Surrogate-model predictions

Task: estimate the ML-estimated HSE06 result for the In_Ga-V_Ga complex in hexagonal GaN.
Answer: pair binding energy (In_Ga(0) + v_Ga(-2) → In_Ga–v_Ga(-2)) 0.12 eV